* Bi1 F6 Zn1 (space group P-31c): ML-DFT-r2SCAN ΔHf -2.31 eV per atom
* anatase-structured TiO2(101)–NiAl(110) interface: ML-r²SCAN+rVV10 (remark: this method failed a lab check) ideal work of separation 0.85 J/m²
* Li3Sr2Bi (space group R-3m): ML-r²SCAN+rVV10 estimated energy band gap 0.00 eV
* amorphous Fe38P25Si16Ta21: ML-DFT-r2SCAN (remark: a learned potential made the glass) mass density (ρ) 9.01 g/cc
* Cd3 Pd6 S8 Te4 (space group Fd-3m): ML-DFT-r2SCAN bulk modulus B0 78 GPa
* PbTiO3/CaZr0.25Ti0.75O3 on LaGa0.25In0.75O3(001): an ML model of a dielectric-dependent hybrid + spin-orbit coupling (remark: this method failed a lab check) Ec(CaZr0.25Ti0.75O3) - Ec(PbTiO3) 0.37 eV
* Bi1 Ge2 Nd4 (space group I-42d): ML-r²SCAN+rVV10 bulk modulus B0 61 GPa
* AlAs1−xPx (x = 0.9375)/MgS1−xTex (x = 0.375) heterostructure, strained to InP (001): ML-HSE06 + spin-orbit coupling (remark: this method failed a lab check) Ev(AlAs0.0625P0.9375) - Ev(MgS0.625Te0.375) 0.33 eV
* BaZnF4(010) grown on ThS2(001): ML-r²SCAN+rVV10 with HSE06 band edges Ev(BaZnF4) - Ev(ThS2) -4.53 eV
* Al1 Ca1 S1 Se2 Y1(011) surface (space group Cmcm), from the bulk band edges: ML-DFT-HSE06 VBM depth below vacuum 4.84 eV
* I1 Se4 Tc3 (space group P21/c): ML-r²SCAN+rVV10 conduction-band effective mass 2.04 mₑ
* amorphous In0.23Ge0.43Se0.05S0.29: ML-r²SCAN+rVV10 (remark: a learned potential made the glass) Young modulus 50.8 GPa
* Hf3Si2Bi (space group Amm2): ML-DFT-r2SCAN estimated energy band gap 0.00 eV
* Sc4 Se15 Si4 (space group Cmc21), at 300 K: ML-r²SCAN+rVV10 monoisotopic lattice thermal conductivity 1.48 W/(m K)
* Ga1 Ni2 Zn1 (space group Amm2): ML-DFT-r2SCAN shear modulus G 54 GPa
* amorphous Hf0.68Ba0.32O1.68: ML-r²SCAN+rVV10 (remark: a learned potential made the glass) energy of formation from the elements -3.61 eV per atom
* Ca2 In1 Sn2 (space group C2/m): ML-DFT-HSE06 estimated energy band gap 0.00 eV
* Li2ZnSiO4 (space group Pc), neutral O vacancy, O-rich: ML-r²SCAN+rVV10 formation enthalpy 5.67 eV
* Pt2Si(100)–Ga(010) interface: ML-r²SCAN+rVV10 (remark: this method failed a lab check) ideal work of separation 2.62 J/m²
* AlAs1−xSbx (x = 0.625)/Al0.3125Ga0.6875As0.9375Sb0.0625 heterostructure, strained to InP (001): ML-HSE06 + spin-orbit coupling (remark: this method failed a lab check) Ev(AlAs0.375Sb0.625) - Ev(Al0.3125Ga0.6875As0.9375Sb0.0625) 0.06 eV
* N4 Si1 Sn1 Zn2 (space group Pmn21), point defect Hf_Sn: an ML model of the study of a defect (r²SCAN, against HSE06's band edges) (remark: further charges may be stable) defect formation energy for a midgap Fermi level, minimized over the allowed atomic chemical potentials 0.29 eV
* Pm-3n Nb3Ge(111) on Fm-3m Ca(111): ML-r²SCAN+rVV10 (remark: this method failed a lab check) ideal work of separation 2.03 J/m²
* YPt3(100) on GdAlO3(100): ML-r²SCAN+rVV10 with HSE06 band edges (remark: this method failed a lab check; 4f levels left out) electron injection barrier 3.23 eV
* Au2 La5(111) surface (space group C2/c): ML-DFT-r2SCAN work function Φ 2.76 eV